Surrogate-model predictions

θ-Al2O3, K on the Al site beside an In atom occupying an Al site | estimated HSE06 | complex binding energy, In_Al(0) + K_Al(+1) → In_Al–K_Al(+1): 0.08 eV
wurtzite GaN (space group P63mc), Sb on Ga's site next to interstitial Ga | ML-estimated HSE06 | binding energy of the complex formed via Sb_Ga(+2) + Ga_i(+1) + 2 e⁻ → Sb_Ga–Ga_i(+1): 0.28 eV
alpha-quartz SiO2 (space group P3221), Ga on Si's site next to Nb on Si's site | ML-HSE06 | binding energy (positive if they attract) (Ga_Si(-1) + Nb_Si(+1) → Ga_Si–Nb_Si(0)): 1.2 eV
monoclinic HfO2, interstitial Li beside F substituting for O | estimated HSE06 | complex binding energy with E_F at mid-gap: -0.19 eV
4H-SiC, Bi_C substitution next to Ti in place of one Si atom | surrogate HSE06 | binding energy of the neutral pair: 1.1 eV
rhombohedral LaAlO3 (space group R-3c), B on the La sublattice next to Ge on the Al sublattice | ML-HSE06 | complex binding energy with E_F at mid-gap: 0.25 eV
monoclinic ZrO2, single Cu interstitial with substitutional Ti on the Zr site as its nearest neighbour | ML-estimated HSE06 | binding energy in the neutral charge state: 1.75 eV
Hf0.5Zr0.5O2 in hafnia's polar orthorhombic form, with Hf and Zr in alternate (001) planes, Al on Hf's site next to a vacancy of O | ML-predicted HSE06 | fixed-charge binding energy (q = -1): 0.21 eV